Neural-network predictions for materials that may not exist (not calculations).

With ML-r2SCAN, we obtain for Na$_{2}$In$_{3}$P$_{2}$OsO$_{13}$ [P2$_{1}$, no. 4] an electron effective mass of 10.4 electron masses.
Calculations on an O vacancy defect in orthorhombic Sc$_{2}$W$_{3}$O$_{12}$ with ML-r2SCAN with HSE06 band edges (remark: further charges may be stable) yield a transition level above valence band (+1/0) of 3.72 eV.
With ML-r2SCAN+rVV10, we obtain for the V$_{2}$MoS$_{6}$ homobilayer (remark: this method failed a lab check) a work of separation of 0.357 J/m².
Calculations on the V$_{2}$GaN (10-10) surface [P6$_{3}$/mmc, no. 194] with ML-r2SCAN yield an adsorption energy of OH by r2SCAN of -1.07 eV.
With ML-r2SCAN, we obtain for TlRhScO$_{6}$ [P1, no. 1] a formation energy of -1.45 eV per atom.
Calculations on the Ti impurity in HCP Co at T = 800 K with ML-r2SCAN yield a free energy of segregation to grain boundaries of -0.31 eV.
Calculations on the SrZr$_{x}$Ti$_{1-x}$O$_{3}$ (x = 0.5)/LaAl$_{x}$Y$_{1-x}$O$_{3}$ (x = 0.5) heterojunction on a (001) PrScO$_{3}$ substrate with an ML model of a dielectric-dependent hybrid+SOC (remark: this method failed a lab check) yield an electron barrier from the first layer into the second of 2.21 eV.
With ML-r2SCAN+rVV10, we obtain for the (010) surface of Sm(NH2SO3)3·2H2O [P-1] (from the bulk band edges) (remark: 4f levels left out) an ionization energy of 7.47 eV.
Calculations on S vacancy in Cs2RbNi6S9 [C2/c] with ML-DD-RSH-CAM (remark: further charges may be stable) yield a transition level above valence band (0/-1) of 1.81 eV.
With ML-r2SCAN, we obtain for Cd$_{4}$Rh$_{2}$V [R-3m, no. 166] a plasma frequency of 3.63 eV.
Calculations on the TeAs$_{4}$Se$_{8}$ (001) surface [P-4, no. 81] with ML-r2SCAN+rVV10 yield an ionization energy of 5.41 eV.
With ML-r2SCAN, we obtain for the AcSbS$_{3}$ (011) surface [P2$_{1}$2$_{1}$2$_{1}$, no. 19] an ionization energy of 5.35 eV.
With ML-r2SCAN with hybrid band edges, we obtain for an a-Nb$_{0.6}$Hf$_{0.4}$O$_{2.3}$ gate dielectric on SiGe (remark: a learned potential made the glass; this method failed a lab check) an electron barrier of 0.75 eV.
With ML-r2SCAN+rVV10, we obtain for a (10-10) slab of GaAlSi2Se2 [R-3m] an ionization energy of 5.26 eV.
Calculations on Y$_{3}$Ga$_{4}$Nb$_{2}$ [C2/m, no. 12] with ML-r2SCAN yield a bulk modulus of 93 GPa.
Calculations on EuHf$_{2}$H$_{6}$ [P4/nmm, no. 129] with ML-r2SCAN yield a formation energy of -0.60 eV per atom.